Task: estimate the ML-r2SCAN+U result for francium plutonium chloride (Fr2PuCl6) (Pnnm) (temp. 300 K).
Answer: κ_lat without phonon-isotope scattering 0.40 W/(m K)

Task: estimate the ML-r2SCAN+rVV10 result for the (11-1) surface of Yb2O5C (Pc).
Answer: ionization energy 6.00 eV

Task: estimate the ML-r²SCAN result for a dilute Ir impurity in face-centered cubic palladium.
Answer: enthalpy of dissolution of the solute from its elemental form 0.46 eV

Task: estimate the ML-r²SCAN result for lithium niobium iron silicide (LiNbFeSi) (F-43m) (temperature: 300).
Answer: isotope-pure κ_ph at T = 300 K, averaged over directions (BTE, r2SCAN) 31.6 W/(m K)